Al3Sc(111)/SnO2(110) was studied in ML-r2SCAN+rVV10 (remark: this method failed a lab check), where its work of interfacial separation per unit area equals 2.08 J/m².

Au(001)/V-ended V2AlC(0001) was studied in ML-r2SCAN+rVV10 (remark: this method failed a lab check), where its work of interfacial separation per unit area equals 4.33 J/m².

Within ML-r2SCAN+rVV10, Ga(010) on RuSi(110) (caesium chloride structure) (remark: this method failed a lab check) is found to have a work of interfacial separation per unit area of 2.43 J/m².

Ti(0001) on B-ended NbB2(0001) (aluminium diboride structure) was studied in ML-r2SCAN+rVV10 (remark: this method failed a lab check), where its work of interfacial separation per unit area equals 6.37 J/m².

Pd(001) on PtSi(011) (MnP structure) was studied in ML-r2SCAN+rVV10 (remark: this method failed a lab check), where its work of interfacial separation per unit area equals 3.79 J/m².

Mo(110) on Ta-ended TaN(10−11) (tungsten carbide structure) was studied in ML-r2SCAN+rVV10 (remark: this method failed a lab check), where its work of interfacial separation per unit area equals 4.74 J/m².

CuAu(101) on CaTiO3(100) (orthorhombic perovskite structure) was studied in ML-r2SCAN+rVV10 (remark: this method failed a lab check), where its work of interfacial separation per unit area equals 0.84 J/m².

Pb(111)/Pd2Si(0001) was studied in ML-r2SCAN+rVV10 (remark: this method failed a lab check), where its work of interfacial separation per unit area equals 1.73 J/m².

Bi(0001)/Nb2C(0001) was studied in ML-r2SCAN+rVV10 (remark: this method failed a lab check), where its work of interfacial separation per unit area equals 1.87 J/m².

Au(111)/ZnAl2O4(001) was studied in ML-r2SCAN+rVV10 (remark: this method failed a lab check), where its work of interfacial separation per unit area equals 0.74 J/m².

Within ML-r2SCAN+rVV10, Pd(001) on TaSi2(0001) (C40 structure) (remark: this method failed a lab check) is found to have a work of interfacial separation per unit area of 4.97 J/m².

Within ML-r2SCAN+rVV10, NiAl(110)/Mo2N(001) (remark: this method failed a lab check) is found to have a work of interfacial separation per unit area of 3.04 J/m².